Estimated by a model fitted to DFT

Task: estimate the ML-r2SCAN+rVV10 result for Cmc21 Ca3Ti2O7(100) on P21/m ZrSe3(001).
Answer: ideal work of separation (W_sep) 0.43 J m-2

Q: What does ML-r2SCAN+rVV10 give for rhombohedral NaHF2(11-20)/tetragonal AgInSe2(101)?
A: The ideal work of separation (W_sep) is 0.51 J m-2.

Q: What does ML-r2SCAN+rVV10 give for tetragonal Ir3Si(110)/cubic AcH2(110)?
A: The ideal work of separation (W_sep) is 2.96 J m-2.

Q: What does ML-r2SCAN+rVV10 give for rhombohedral KErTe2(10-11)/cubic GaN(110)?
A: The ideal work of separation (W_sep) is 0.65 J m-2.